Estimated by a model fitted to DFT

Within estimated r2SCAN+rVV10, Pm3̄m ThTe (111)/Fm3̄m ScAs (100) is found to have a work of separation (WoS) of 1.48 J/m2.
Im-3m Li(111) on P6/mmm YSi2(10-10) was studied in estimated r2SCAN+rVV10, where its work of separation (WoS) equals 1.95 J/m2.
Within estimated r2SCAN+rVV10, Pm3̄m FeNi₃ (110)/P3₁21 GeO₂ (101̄1) (remark: this method failed a lab check: work of separation) is found to have a work of separation (WoS) of 1.99 J/m2.
Cd (0001)/Ta-terminated TaN (0001) (ε-TaN structure) was studied in estimated r2SCAN+rVV10 (remark: this method has passed no lab check, and failed one on pairs that react), where its interfacial cleavage energy equals 3.39 J/m2.
Within estimated r2SCAN+rVV10, Al (111)/LaInO₃ (001) (orthorhombic perovskite type) (remark: this method failed a lab check: a work of adhesion's change between two substrates) is found to have an interfacial cleavage energy of 1.73 J/m2.
I-42d CuGaS2(110) on Fm-3m KCl(110) was studied in estimated r2SCAN+rVV10, where its work of separation (WoS) equals 0.37 J/m2.
Within estimated r2SCAN+rVV10, Na (110)/Ta₂C (011̄2) (anti-CdI2 type) (remark: this method has passed no lab check, and failed one on pairs that react) is found to have an interfacial cleavage energy of 1.36 J/m2.
Within estimated r2SCAN+rVV10, Ga (010)/Ti-terminated CaTiO₃ (010) (orthorhombic perovskite type) (remark: this method failed a lab check: a work of adhesion's change between two substrates) is found to have an interfacial cleavage energy of 0.89 J/m2.